| Compound | Functional | Remark | Formation energy [eV/atom] |
|---|---|---|---|
| Si$_{0.35}$Se$_{0.31}$S$_{0.19}$Ga$_{0.15}$ glass | ML-r2SCAN+D3 | a learned potential made the glass | -0.36 |
| amorphous Si93Y7 oxide | ML-r²SCAN | a learned potential made the glass | -2.97 |
| Al$_{0.54}$Sc$_{0.3}$Ge$_{0.16}$O$_{1.58}$ glass | ML-r²SCAN | a learned potential made the glass | -3.10 |
| Te$_{0.76}$Si$_{0.24}$ glass | ML-r2SCAN+D3 | a learned potential made the glass | 0.04 |
| Y$_{0.54}$Si$_{0.42}$Al$_{0.04}$O$_{1.71}$ glass | ML-r²SCAN | a learned potential made the glass | -3.43 |
| La$_{0.48}$Ti$_{0.43}$Si$_{0.09}$O$_{1.76}$ glass | ML-r²SCAN | a learned potential made the glass | -3.33 |
| Se$_{0.49}$Sb$_{0.35}$As$_{0.16}$ glass | ML-r2SCAN+D3 | a learned potential made the glass | -0.11 |
| silicon scandium lanthanum oxynitride glass (Sc/(Si+Sc+La) = 0.24, La/(Si+Sc+La) = 0.19, N/(N+O) = 0.21) | ML-r²SCAN | a learned potential made the glass | -2.85 |
| Al$_{0.53}$Si$_{0.36}$Ta$_{0.11}$O$_{1.79}$ glass | ML-r²SCAN | a learned potential made the glass | -3.01 |
| S$_{0.52}$As$_{0.29}$Se$_{0.19}$ glass | ML-r2SCAN+D3 | a learned potential made the glass | -0.02 |
| Te$_{0.65}$Y$_{0.26}$Ge$_{0.09}$ glass | ML-r2SCAN+D3 | a learned potential made the glass | -0.62 |
| S$_{0.51}$Ge$_{0.38}$Te$_{0.11}$ glass | ML-r2SCAN+D3 | a learned potential made the glass | -0.20 |
| amorphous Ge23Sb9Te62S6 | ML-r2SCAN+D3 | a learned potential made the glass | 0.02 |
| Y$_{0.54}$Si$_{0.42}$Mg$_{0.04}$O$_{1.69}$ glass | ML-r²SCAN | a learned potential made the glass | -3.42 |
| Ge$_{0.42}$S$_{0.42}$Sb$_{0.16}$ glass | ML-r2SCAN+D3 | a learned potential made the glass | -0.10 |
| Se$_{0.46}$Te$_{0.27}$Ge$_{0.14}$Sb$_{0.13}$ glass | ML-r2SCAN+D3 | a learned potential made the glass | -0.08 |
| amorphous Sb80Ti20 oxynitride with 26% N | ML-r²SCAN | a learned potential made the glass | -1.52 |
| Al$_{0.68}$Mg$_{0.32}$O$_{1.34}$ glass | ML-r²SCAN | a learned potential made the glass | -3.04 |
| amorphous Si45Al44Sc11 oxide | ML-r²SCAN | a learned potential made the glass | -3.07 |
| amorphous Sb73Al27 oxide | ML-r²SCAN | a learned potential made the glass | -2.10 |
| amorphous S17Ge28Ga13Te38Se4 | ML-r2SCAN+D3 | a learned potential made the glass | -0.17 |
| silicon titanium yttrium oxynitride glass (Ti/(Si+Ti+Y) = 0.3, Y/(Si+Ti+Y) = 0.14, N/(N+O) = 0.13) | ML-r²SCAN | a learned potential made the glass | -2.82 |
| amorphous La80Y11Si5Sc4 oxide | ML-r²SCAN | a learned potential made the glass | -3.40 |
| Si$_{0.69}$Sc$_{0.19}$La$_{0.12}$O$_{1.85}$ glass | ML-r²SCAN | a learned potential made the glass | -3.15 |
| S$_{0.54}$Sb$_{0.25}$Si$_{0.21}$ glass | ML-r2SCAN+D3 | a learned potential made the glass | -0.42 |
| silicon tantalum titanium oxynitride glass (Ta/(Si+Ta+Ti) = 0.16, Ti/(Si+Ta+Ti) = 0.13, N/(N+O) = 0.22) | ML-r²SCAN | a learned potential made the glass | -2.45 |
| amorphous Al48La26Sr19Si7 oxide | ML-r²SCAN | a learned potential made the glass | -3.31 |
| amorphous Ge32Sb13S55 | ML-r2SCAN+D3 | a learned potential made the glass | -0.20 |
| Si$_{0.79}$La$_{0.14}$Ti$_{0.07}$O$_{1.93}$ glass | ML-r²SCAN | a learned potential made the glass | -3.05 |
| amorphous Y53Ge47 oxide | ML-r²SCAN | a learned potential made the glass | -2.94 |
| Y$_{0.64}$Sr$_{0.32}$Ti$_{0.04}$O$_{1.36}$ glass | ML-r²SCAN | a learned potential made the glass | -3.31 |
| silicon strontium oxynitride glass (Sr/(Si+Sr) = 0.36, N/(N+O) = 0.28) | ML-r²SCAN | a learned potential made the glass | -2.53 |